MgTiWO6 in P42nm by ML-DFT-HSE06 → estimated bandgap energy 3.44 eV
monoclinic KSrSbS4 in P21/m by ML-DFT-HSE06 → estimated bandgap energy 2.92 eV
monoclinic Sr4Mg2SiO8 in C2 by ML-QSGW → estimated bandgap energy 7.64 eV
orthorhombic HfAl6Fe4Si2 in P21212 by ML-DFT-HSE06 → estimated bandgap energy 0.08 eV
triclinic C11H10BrF3N2O3S in P-1 by ML-DFT-HSE06 → estimated bandgap energy 4.18 eV
orthorhombic MgH4Te2I2 in Cmm2 by ML-DFT-HSE06 → estimated bandgap energy 3.08 eV
tetragonal ordered Mg1.2Zn0.8TiO4 in I4/mmm by ML-G0W0 with spin-orbit coupling → estimated bandgap energy 4.38 eV
hexagonal Co7MoZn16 in P-6m2 by ML-DFT-HSE06 → estimated bandgap energy 0.00 eV
monoclinic Ca2La2Al10CuSi6 in C2/m by ML-DFT-HSE06 → estimated bandgap energy 0.00 eV
triclinic K7LiTcGe3Br18 in P1 by ML-DFT-HSE06 → estimated bandgap energy 2.20 eV
Cd2Hg6Se7S in Pc by ML-DFT-HSE06 → estimated bandgap energy 0.38 eV
monoclinic CuBAs4 in Pc by ML-DFT-HSE06 → estimated bandgap energy 0.89 eV
monoclinic Sc3O3F2 in C2/m by ML-DFT-HSE06 → estimated bandgap energy 0.24 eV
rhombohedral CaAg6F8 in R-3 by ML-DFT-HSE06 → estimated bandgap energy 2.47 eV
tetragonal Ba2OTe in P4/nmm by ML-DFT-HSE06 → estimated bandgap energy 2.58 eV
orthorhombic Ag2CuReO4Te in Cmc21 by ML-DFT-HSE06 → estimated bandgap energy 1.77 eV
trigonal Ag3Ca2VO6 in P3112 by ML-DFT-HSE06 → estimated bandgap energy 2.19 eV
orthorhombic Li7Y3SnS10 in Pna21 by ML-DFT-HSE06 → estimated bandgap energy 3.03 eV
hexagonal LiGeS2 in P63/mmc by ML-DFT-HSE06 → estimated bandgap energy 0.04 eV
triclinic KCo(SO4)2 in P-1 by ML-DFT-HSE06 → estimated bandgap energy 2.58 eV
hexagonal SrH3Cr4O12 in P-6 by ML-DFT-HSE06 → estimated bandgap energy 0.67 eV
monoclinic Na2CdSiO4 in Pc by ML-DD-r2SCANH with spin-orbit coupling → estimated bandgap energy 6.25 eV
triclinic Hf13Se24 in P-1 by ML-DFT-HSE06 → estimated bandgap energy 0.00 eV
trigonal CaAl2SiS6 in P3 by an ML model of an optimally tuned hybrid → estimated bandgap energy 4.83 eV